A fitted model's guesses for known or invented materials.

With ML-r2SCAN+U, we obtain for ZnTiO3 in R3c (at 300 K) a lattice thermal conductivity κL of 5.6 W m⁻¹ K⁻¹.
With ML-r2SCAN, we obtain for Ca2ZrO4 in Pbam (at 300 K) a lattice thermal conductivity κL of 8.9 W m⁻¹ K⁻¹.
With ML-r2SCAN, we obtain for Y2TiS5 in Pnma (at 300 K) a lattice thermal conductivity κL of 3.19 W m⁻¹ K⁻¹.
Calculations on Sr6N2S3 in R-3c (at 300 K) with ML-r2SCAN+rVV10 yield a lattice thermal conductivity κL of 2.42 W m⁻¹ K⁻¹.
With ML-r2SCAN, we obtain for Sr2Y2Al4CdO12 in P21 (at 300 K) a lattice thermal conductivity κL of 1.78 W m⁻¹ K⁻¹.
With ML-r2SCAN, we obtain for NiPtS2 in Pmmm (at 300 K) a lattice thermal conductivity κL of 58 W m⁻¹ K⁻¹.
With ML-r2SCAN, we obtain for SrV2ZnBr2O6 in P2221 (at 300 K) a lattice thermal conductivity κL of 0.76 W m⁻¹ K⁻¹.
Calculations on AlSbPb2S3O3 in P21 (at 300 K) with ML-r2SCAN yield a lattice thermal conductivity κL of 0.74 W m⁻¹ K⁻¹.
Calculations on TeCl3 in C2/m (at 300 K) with ML-r2SCAN+rVV10 yield a lattice thermal conductivity κL of 0.79 W m⁻¹ K⁻¹.
Calculations on ordered Hg0.5Mg0.5Te in R3m (at 300 K) with ML-r2SCAN+rVV10 yield a lattice thermal conductivity κL of 1.44 W m⁻¹ K⁻¹.
Calculations on RbAlTe2 in I4/mcm (at 300 K) with ML-r2SCAN yield a lattice thermal conductivity κL of 2.11 W m⁻¹ K⁻¹.
Calculations on SrBeCdHgTe4 in Pm (at 300 K) with ML-r2SCAN+rVV10 yield a lattice thermal conductivity κL of 0.56 W m⁻¹ K⁻¹.